Q: What does ML-r2SCAN with spin–orbit coupling give for apatite-type ClO12Sr5V3?
A: The SOC-induced conduction-band spin splitting is 0.0 meV.

Q: What does ML-DFT-r2SCAN give for In2Tl8Zn [C2/m]?
A: The product of bulk resistivity and mean free path (ρ_0λ) along the optimal axis is 13.1 ×10⁻¹⁶ Ω m².